Please note that all values here are machine-learned estimates of the indicated method's results, not actual calculations or measurements. Some random noise has been added.

Density functional theory with ML-predicted r2SCAN puts the interface segregation energy (lowest-energy interface site minus semiconductor bulk site) for Sb substituting for Si at the Si(111) face beneath a layer of Sc5Si3 (remark: an idealized interface) at about -1.2 eV.
The value we adopt for the ML-predicted HSE06 interstitial trapping energy (energy before capture minus energy after, neutral charge states throughout) of a single Ga2V defect in germanium after capturing the Ru interstitial is about 3.17 eV.
Modelling the first-neighbour pair formed by S at a site normally held by Ge and the B-on-Ge substitution in SiGe with ML-predicted HSE06, one finds that the binding energy (energy released when two neutral defects form a neutral pair) is 1.4 eV.
The vacancy-dopant cluster binding energy (amount by which the neutral cluster lies below all its isolated neutral parts) for a vacant site bordered by two C and one Sn in substitutional positions in germanium, according to ML-predicted HSE06, is 1.2 eV.
The ML-predicted HSE06 neutral-interstitial binding energy for the Ni_i defect attached to a vacancy whose nearest neighbours include three Sb in germanium is 2.3 eV.
The value we adopt for the ML-predicted r2SCAN bulk-to-interface segregation energy of P on the Si sublattice at the junction of Zr5Ge3 (Mn5Si3 type) and Si(110) (remark: an idealized interface) is about -1.3 eV.
Question: For a vacancy with two Sn on neighbouring lattice sites in Ge with an extra Co atom between lattice sites attached, what is the interstitial binding energy (relative to the existing neutral cluster and a distant neutral interstitial, positive if bound) in ML-predicted HSE06? Answer: about 2.8 eV.
This section concerns the 1NN complex of a vacancy left by a missing Ge atom with Si on the Ge sublattice in GeO2 (P3121) (remark: all defects neutral), whose pair binding energy in ML-predicted HSE06 is 2.5 eV.
Within ML-predicted HSE06, the pair binding energy (neutral charge states, negative if unbound) for a defect pair in ZrSiO4 (I41/amd) with a single Zn interstitial next to an interstitial H atom comes to -0.1 eV.
The table lists the ML-predicted r2SCAN solute segregation energy (energy with the dopant at its preferred interface site less that with it in the semiconductor) for substitutional Zn placed at the Nb2Se3 (relaxed from COD 2107255)-on-Si(110) interface (remark: an idealized interface) as -2.2 eV.
The table lists the ML-predicted r2SCAN+rVV10 separation energy per unit area (after relaxation, impurity kept on the side that minimizes the energy) for the interface between In(101) and B-ended TaB2(0001) (aluminium diboride structure) containing H impurities at 1.1e15 cm⁻² (remark: this method has passed no lab check, and failed one on pairs that react) as about 0.63 J/m2.
For a pair of adjacent defects in fluorite CeO2 comprising H at an interstitial site and one Hf atom in an interstitial position, the pair binding strength (energy by which the neutral pair lies below its separate neutral constituents) expected from ML-predicted HSE06 is 0.9 eV.
The ML-predicted HSE06 number for the neutral-interstitial binding energy of a single vanadium interstitial attached to a vacancy with one Zn on neighbouring lattice sites in silicon is 2.8 eV.
Checked the ML-predicted HSE06 pairwise binding energy for a defect pair in germanium with Ba substituting for Ge next to the Ag_Ge substitutional defect (remark: all defects neutral) and got about 2.3 eV.
